Output of a DFT surrogate.

Within ML-r2SCAN+rVV10 with HSE06 band edges, monolayer WSi2N4 in contact with NiTe2 (remark: this method failed a lab check) is found to have an electron barrier of 1.59 eV.

crystalline HfSc on amorphous Al2O3 with 4.5 O/nm² between them was studied in ML-r²SCAN (remark: a learned potential made the glass; this method failed a lab check), where its effective work function equals 3.32 eV.

Within ML-r²SCAN, the (001) surface of Na2LaGdO4 (P42/mcm) (from the bulk band edges) is found to have an ionization energy of 3.59 eV.

Within ML-r²SCAN, the Eu-Al-Mo-W compound Eu30Al5Mo2W3 (Pmn21) is found to have an estimated band gap of 0.00 eV.

La0.5Bi0.5Sc0.75In0.25O3/Ba0.5Sr0.5ZrO3 on SrTiO3(001) was studied in an ML model of a dielectric-dependent hybrid + SOC (remark: this method failed a lab check), where its electron barrier from the first layer into the second equals 0.35 eV.

Within ML-r²SCAN, the Cr-Al-Ir compound CrAl6Ir (I4/mmm) is found to have a plasma frequency of 3.73 eV.

Within ML-r²SCAN, the (113) surface of barium titanium gallium silicide (Ba6TiGa9Si4) (P42/nnm) is found to have a work function of 2.91 eV.

Within ML-r2SCAN with HSE06 band edges, the interface between AuCu and 6H-SiC(000-1) (remark: this method failed a lab check) is found to have an electron barrier of 1.09 eV.

The (110) surface of Mg2HfO4 (I-42d) was studied in ML-r²SCAN, where its ionization energy equals 6.73 eV.

barium nickel germanide (Ba2NiGe3) (Fddd) was studied in ML-GGA-PBEsol, where its estimated band gap equals 0.00 eV.

Within ML-r²SCAN, the (011) surface of Y-Cu-Ga compound Y3Cu2Ga (Cmcm) is found to have a surface energy of 1.17 J/m2.

Within ML-r²SCAN, barium erbium bismuth oxide (Ba3ErBi2O9) (P63/mmc) is found to have a shear modulus of 58 GPa.

cerium osmium arsenide (CeOs4As12) (Im-3) (at T = 300 K) was studied in ML-r²SCAN, where its isotopically pure lattice thermal conductivity equals 7.8 W/(m K).

V4C2P (Cmcm) was studied in ML-r²SCAN, where its shear modulus equals 129 GPa.

Within ML-r2SCAN+rVV10, Li5In10As (P4/mmm) is found to have an estimated band gap of 0.00 eV.

The (12-32) surface of Rb2KAg3P2 (R-3m) (from the bulk band edges) was studied in ML-r2SCAN+rVV10, where its ionization energy equals 3.05 eV.